Machine-learning estimates for possibly hypothetical materials (not first-principles results).

When Si2Au3Al2 [C2/m] is calculated with ML-r2SCAN meta-GGA, the AU is 1.8.

We ran ML-r2SCAN meta-GGA on Zr3Rh4Ge13 [Pm-3n] and found that its AU is 0.14.

When C₂₄H₂₀AlCl₄P [I-4] is calculated with ML-r2SCAN+rVV10, the AU is 1.5.

When K₅PO₄Te [P4/nmm] is calculated with ML-r2SCAN meta-GGA, the AU is 0.3.

When AgPtPdBi [I-4m2] is calculated with ML-r2SCAN meta-GGA, the AU is 1.2.

When SnPtYGe₂ [I4mm] is calculated with ML-r2SCAN meta-GGA, the AU is 0.6.

When Ca2Au2Se2S [C2/m] is calculated with ML-r2SCAN+rVV10, the AU is 2.5.

When Rh₃In₅Y₅ [Pmm2] is calculated with ML-r2SCAN meta-GGA, the AU is 0.5.

We ran ML-r2SCAN meta-GGA on Cd2SnGeCl4 [I-4] and found that its AU is 1.9.

When Zn₂PdBaSi [Pmc2₁] is calculated with ML-r2SCAN meta-GGA, the AU is 1.4.

When V₈NbIr₃ [P3m1] is calculated with ML-r2SCAN meta-GGA, the AU is 0.06.

When SnPt₆Rh [P4/mmm] is calculated with ML-r2SCAN meta-GGA, the AU is 0.3.

We ran ML-r2SCAN meta-GGA on Sn₄IrRh₃Sr₂ [P-4m2] and found that its AU is 0.18.

We ran ML-r2SCAN meta-GGA on Ru₉Fe₂Y₄La₃Sr₂ [R-3m] and found that its AU is 1.6.

When CrMo₄V [P4/mmm] is calculated with ML-r2SCAN meta-GGA, the AU is 0.4.

When Pd₃Ag₂O₄ [Fddd] is calculated with ML-r2SCAN meta-GGA, the AU is 3.

When C₂₁H₄₄LiO₃Si₂ [P1] is calculated with ML-r2SCAN+rVV10, the AU is 1.7.

We ran ML-r2SCAN+U on GaCoBi₂O₆ [Cm] and found that its AU is 4.

When Au₇Ru₂Ni₂Fe₃Nb₂ [P4/mmm] is calculated with ML-r2SCAN meta-GGA, the AU is 0.9.

We ran ML-r2SCAN meta-GGA on Cu₂ScZrGe₂ [P-3m1] and found that its AU is 0.4.

We ran ML-r2SCAN meta-GGA on Mn₃GeN [P3] and found that its AU is 0.14.

When Al₂CdRh₃ [P4/mmm] is calculated with ML-r2SCAN meta-GGA, the AU is 0.07.

We ran ML-r2SCAN meta-GGA on Ba2Ga6Sn [P-3m1] and found that its AU is 0.4.

When W₅HfB₄ [P4/m] is calculated with ML-r2SCAN meta-GGA, the AU is 0.12.

When Be₂FeMn [P4/mmm] is calculated with ML-r2SCAN meta-GGA, the AU is 1.2.

When Cu₃CaGe₂ [C2/m] is calculated with ML-r2SCAN meta-GGA, the AU is 0.7.

We ran ML-r2SCAN meta-GGA on CeTh3Ge4Pd8 [P-3m1] and found that its AU is 0.3.

When Cr₂NdSi₂ [I4/mmm] is calculated with ML-r2SCAN meta-GGA, the AU is 0.26.

We ran ML-r2SCAN+U on Mn₄As₅O₁₃ [P-1] and found that its AU is 1.9.

We ran ML-r2SCAN meta-GGA on Ga₇Ba₂Si [P-4m2] and found that its AU is 0.3.

We ran ML-r2SCAN+rVV10 on PtSb [C2/m] and found that its AU is 1.2.

When AgBi₃O₁₀P₂ [P1] is calculated with ML-r2SCAN meta-GGA, the AU is 1.7.